formula	functional	remark	predicted Tauc bandgap E$_{g}$ [eV]
amorphous S$_{0.84}$Se$_{0.16}$	ML-r2SCAN with HSE06's shift	a learned potential made the glass; this method failed a lab check	2.30